Estimated by a model fitted to DFT

ML-predicted HSE06 predicts that a single Si vacancy and Sn substituting for Si on neighbouring sites in 4H-SiC (remark: shallow levels aren't counted) has a -3/-4 thermodynamic level (from VBM) of 3.14 eV.